Approximate values from a learned model for real and hypothetical materials (not first-principles results).

Calculations on Cs2Li9Bi3MoSe2O11 (space group No. 1) with ML-r²SCAN+rVV10 yield an effective mass of a hole (m*h) of 5.0 m₀.

Calculations on amorphous W37Mo22Al21La20 oxide with ML-r²SCAN+rVV10 (remark: a learned potential made the glass) yield a volumetric mass density of 5.31 g/cm^3.

With ML-r²SCAN+rVV10 with HSE06 band edges, we obtain for CuAu(101)/BaO-terminated BaZrO3(001) (cubic perovskite type) a Schottky barrier height for electrons of 2.30 eV.

Calculations on largely disordered LaNb on amorphous HfO2 with ML-r2SCAN (remark: a learned potential made the glass; this method failed a lab check) yield an eWF of 3.34 eV.

With ML-r²SCAN+rVV10, we obtain for NiTiTe4 (space group No. 164) a shear modulus G of 19.3 GPa.

With ML-r²SCAN+rVV10 with HSE06 band edges, we obtain for Al3Sc(111)/Sr-terminated SrSnO3(010) (orthorhombic perovskite type) a Schottky barrier height for electrons of -0.13 eV.

With ML-r2SCAN, we obtain for MgAlF5(110) (space group No. 15) an ionization potential of 9.72 eV.

With ML-r2SCAN, we obtain for a neutral Si-site vacancy (V_Si) in Sc2Si2O7 (space group No. 12) (silicon chemical potential at its upper limit) a formation energy E_f of 14.03 eV.

Calculations on the InGaAs2(112) (P-4m2) [zincblende (110)]/Bi2Al4O9(100) (Pbam) heterojunction with ML-r²SCAN+rVV10 with HSE06 band edges yield a valence band offset ΔEv (positive if lower in the substrate) of 2.37 eV.

With ML-r²SCAN+rVV10, we obtain for amorphous 60SiO2-33WO3-7GeO2 (mol%) (remark: a learned potential made the glass) an E_form of -2.55 eV atom⁻¹.

Calculations on La2BiAsO6 (space group No. 36) with ML-r2SCAN yield a formation energy per atom of -2.54 eV atom⁻¹.

With an ML model of a learned potential, we obtain for a-Ge8Sb6Te51Se35 a volumetric mass density of 5.15 g/cm^3.